Estimates for ideal, clean interfaces

ZrC(100) grown on ZnGeN2(100) | surrogate r2SCAN+rVV10 (remark: this method failed a lab check: work of separation) | work of separation 2.06 J/m²
P6322 Ni3N(0001) on P63/mmc Nb2AlC(0001) | surrogate r2SCAN+rVV10 | work of separation 5.53 J/m²
P6222 TaGe2(10-11) on P4/mmm MnPt(110) | surrogate r2SCAN+rVV10 | work of separation 2.96 J/m²
R-3m LaCuO2(01-12) on I4/mmm Sr2TiO4(001) | surrogate r2SCAN+rVV10 | work of separation 1.09 J/m²
ZrNi3(10-10) grown on Si(100) | surrogate r2SCAN+rVV10 (remark: this method failed a lab check: work of separation) | work of separation 3.44 J/m²
NbTe2(20-1) grown on Nb2GaC(0001) | surrogate r2SCAN+rVV10 | work of separation 2.17 J/m²
I4/mcm Ir3Si(001) on Pm-3n Nb3Ge(100) | surrogate r2SCAN+rVV10 | work of separation 5.46 J/m²
cubic ZnS(100) grown on SrTiO3(110) | surrogate r2SCAN+rVV10 | work of separation 0.73 J/m²
W(110) deposited on LiYF4(112) (scheelite structure) | surrogate r2SCAN+rVV10 (remark: this method failed a lab check: a work of adhesion's change between two substrates) | work of separation 0.63 J/m²
I-4 Zr3Te(110) on Pnma LaInO3(100) | surrogate r2SCAN+rVV10 (remark: this method failed a lab check: work of separation) | work of separation 3.67 J/m²
ε-GaSe(0001) grown on KAs(001) | surrogate r2SCAN+rVV10 | work of separation 0.29 J/m²
BeS(110) grown on Ga2AsP(100) [zincblende (110)] | surrogate r2SCAN+rVV10 | work of separation 0.22 J/m²